amorphous Te-P-Hf-O (cation ratio Te:P:Hf = 80:14:6); ML-r²SCAN with HSE06's shift (remark: a learned potential made the glass; this method failed a lab check); estimated Tauc optical gap: 3.63 eV
amorphous zirconium bismuth oxide (Zr0.66Bi0.34O1.83); ML-r²SCAN with HSE06's shift (remark: a learned potential made the glass; this method failed a lab check); estimated Tauc optical gap: 3.84 eV
amorphous Si-Al-Zn-O (cation ratio Si:Al:Zn = 77:12:11); ML-r²SCAN with HSE06's shift (remark: a learned potential made the glass; this method failed a lab check); estimated Tauc optical gap: 5.75 eV
amorphous Ta92Ge5S3 oxide; ML-r²SCAN with HSE06's shift (remark: a learned potential made the glass; this method failed a lab check); estimated Tauc optical gap: 4.68 eV
amorphous Si30Se51Al19; ML-r²SCAN with HSE06's shift (remark: a learned potential made the glass; this method failed a lab check); estimated Tauc optical gap: 2.35 eV
amorphous Si33.1Al8.3O18.8N39.9; ML-r²SCAN with HSE06's shift (remark: a learned potential made the glass; this method failed a lab check); estimated Tauc optical gap: 4.92 eV
amorphous Ag-Sn-Te-Ge (29 at.% Sn, 29 at.% Te and 10 at.% Ge, balance Ag); ML-r²SCAN with HSE06's shift (remark: a learned potential made the glass; this method failed a lab check); estimated Tauc optical gap: 0.47 eV
amorphous gallium magnesium lanthanum niobium oxide (Ga0.61Mg0.17La0.17Nb0.05O1.465); ML-r²SCAN with HSE06's shift (remark: a learned potential made the glass; this method failed a lab check); estimated Tauc optical gap: 4.33 eV
amorphous Si50Ca29Zr21 oxynitride with 23% N; ML-r²SCAN with HSE06's shift (remark: a learned potential made the glass; this method failed a lab check); estimated Tauc optical gap: 4.31 eV
amorphous (Si0.65Sn0.21Zr0.14)O2; ML-r²SCAN with HSE06's shift (remark: a learned potential made the glass; this method failed a lab check); estimated Tauc optical gap: 4.95 eV
amorphous Sb-Te-Se (36 at.% Te and 16 at.% Se, balance Sb); ML-r²SCAN with HSE06's shift (remark: a learned potential made the glass; this method failed a lab check); estimated Tauc optical gap: 0.62 eV
amorphous (Ti0.62Si0.19Hf0.19)O2; ML-r²SCAN with HSE06's shift (remark: a learned potential made the glass; this method failed a lab check); estimated Tauc optical gap: 4.21 eV
amorphous tellurium germanium aluminum oxide (Te0.66Ge0.2Al0.14O1.93); ML-r²SCAN with HSE06's shift (remark: a learned potential made the glass; this method failed a lab check); estimated Tauc optical gap: 3.79 eV
amorphous Si59B25P16 oxide; ML-r²SCAN with HSE06's shift (remark: a learned potential made the glass; this method failed a lab check); estimated Tauc optical gap: 7.95 eV
amorphous germanium zirconium niobium silicon oxide (Ge0.6Zr0.18Nb0.16Si0.06O2.08); ML-r²SCAN with HSE06's shift (remark: a learned potential made the glass; this method failed a lab check); estimated Tauc optical gap: 4.86 eV
amorphous Ge19Se57Te24; ML-r²SCAN with HSE06's shift (remark: a learned potential made the glass; this method failed a lab check); estimated Tauc optical gap: 1.23 eV